Machine-learning estimates, not calculations

{"compound": "I4/mmm Ca₄P₂O (110) on top of C2/c gadolinium niobate (221̄)", "method": "ML-predicted r2SCAN+rVV10", "work of separation [J m⁻²]": 0.9}
{"compound": "Pb(001) on SiO2(001) (α-cristobalite structure)", "method": "ML-predicted r2SCAN+rVV10", "remark": "this method failed a lab check: a work of adhesion's change between two substrates", "work of separation [J m⁻²]": 0.8}
{"compound": "P6/mmm niobium diboride (101̄1) on top of Fd3̄m LaRh₂ (110)", "method": "ML-predicted r2SCAN+rVV10", "work of separation [J m⁻²]": 3.48}
{"compound": "I4/mcm dihafnium silicide (211) on top of P3̄m1 neodymium oxyselenide (0001)", "method": "ML-predicted r2SCAN+rVV10", "remark": "this method failed a lab check: work of separation", "work of separation [J m⁻²]": 1.8}
{"compound": "I4₁/amd tin (100) on top of P3̄m1 CaCd₂Sb₂ (101̄1)", "method": "ML-predicted r2SCAN+rVV10", "remark": "this method failed a lab check: work of separation", "work of separation [J m⁻²]": 0.6}
{"compound": "P6̄m2 tantalum nitride (112̄0) on top of Fd3̄m germanium (100)", "method": "ML-predicted r2SCAN+rVV10", "remark": "this method failed a lab check: work of separation", "work of separation [J m⁻²]": 2.67}
{"compound": "Re(0001) on C(110) (diamond structure)", "method": "ML-predicted r2SCAN+rVV10", "remark": "this method failed its lab check", "work of separation [J m⁻²]": 5.39}
{"compound": "P6₃/mmc lutetium (0001) on top of P4/nmm thorium oxytelluride (001)", "method": "ML-predicted r2SCAN+rVV10", "remark": "this method failed a lab check: work of separation", "work of separation [J m⁻²]": 1.64}
{"compound": "F4̄3m indium phosphide (110) on top of P6₃/mmc CaIn₂P₂ (101̄0)", "method": "ML-predicted r2SCAN+rVV10", "work of separation [J m⁻²]": 0.89}
{"compound": "silver (001)/potassium magnesium fluoride (110) (cubic perovskite structure) interface", "method": "ML-predicted r2SCAN+rVV10", "remark": "this method failed a lab check: a work of adhesion's change between two substrates", "work of separation [J m⁻²]": 0.46}
{"compound": "P6₃/mmc AlTi₄N₃ (0001) on top of P3̄1m ditantalum nitride (101̄0)", "method": "ML-predicted r2SCAN+rVV10", "work of separation [J m⁻²]": 4.42}
{"compound": "P4/mmm iron platinum (101) on top of Fm3̄m tin telluride (110)", "method": "ML-predicted r2SCAN+rVV10", "remark": "this method failed a lab check: work of separation", "work of separation [J m⁻²]": 1.5}
{"compound": "C2/m Ni₃Sn₄ (100) on top of Fm3̄m lanthanum dihydride (111)", "method": "ML-predicted r2SCAN+rVV10", "work of separation [J m⁻²]": 2.2}
{"compound": "Pnma lanthanum scandate (100) on top of Fd3̄m magnesium aluminate (110)", "method": "ML-predicted r2SCAN+rVV10", "work of separation [J m⁻²]": 2.83}
{"compound": "Pnma ZrGe(001) on Cmcm NiB(110)", "method": "ML-predicted r2SCAN+rVV10", "work of separation [J m⁻²]": 3.4}
{"compound": "yttrium (0001)/lithium oxide (111) (antifluorite structure) interface", "method": "ML-predicted r2SCAN+rVV10", "remark": "this method failed a lab check: a work of adhesion's change between two substrates", "work of separation [J m⁻²]": 0.58}
{"compound": "P6̄m2 zirconium monotelluride (101̄0) on top of P3̄m1 Ni₂In₃ (101̄0)", "method": "ML-predicted r2SCAN+rVV10", "work of separation [J m⁻²]": 0.98}
{"compound": "Cmcm scandium digermanide (010) on top of R3̄m RbLuO₂ (0001)", "method": "ML-predicted r2SCAN+rVV10", "remark": "this method failed a lab check: work of separation", "work of separation [J m⁻²]": 0.54}
{"compound": "Fm-3m Cu(100) on Pm-3m Ti3AlC(100)", "method": "ML-predicted r2SCAN+rVV10", "work of separation [J m⁻²]": 3.03}
{"compound": "Pnma iron carbide (010) on top of R3̄m bismuth telluride (0001)", "method": "ML-predicted r2SCAN+rVV10", "remark": "this method failed a lab check: work of separation", "work of separation [J m⁻²]": 1.86}
{"compound": "P21/c Pd7Se2(100) on Cmc21 Si2N2O(100)", "method": "ML-predicted r2SCAN+rVV10", "remark": "this method failed a lab check: work of separation", "work of separation [J m⁻²]": 2.23}
{"compound": "Pm3̄m Ba₃SnO (110) on top of Fd3̄m LaMg₂ (110)", "method": "ML-predicted r2SCAN+rVV10", "work of separation [J m⁻²]": 0.84}
{"compound": "Fm3̄m scandium dodecaboride (100) on top of I4/mmm titanium trialuminide (001)", "method": "ML-predicted r2SCAN+rVV10", "work of separation [J m⁻²]": 4.26}
{"compound": "Fm3̄m actinium (100) on top of Pm3̄m FeCo (110)", "method": "ML-predicted r2SCAN+rVV10", "work of separation [J m⁻²]": 2.77}